| compound | space group | case | functional | remark | result |
|---|---|---|---|---|---|
| (201)-oriented samarium digermanate surface | C2/m, No. 12 | - | ML-DFT-r2SCAN | - | specific surface energy 1.07 J m⁻² |
| La₁₂As₇H₃Se₉O₂₁ | C2/m, No. 12 | - | ML-GW (G0W0 from r2SCAN) | - | estimated energy gap 2.83 eV |
| amorphous Al24Te76 | - | - | ML-DFT-HSE06 | a learned potential made the glass | estimated band gap (tail states excluded) 1.49 eV |
| ordered Ge₀.₁₂₅Si₀.₈₇₅ | P-43m, No. 215 | Mn_Ge | ML-r2SCAN with HSE06 band edges | further charges may be stable | (0/-1) charge transition level above the VBM 0.67 eV |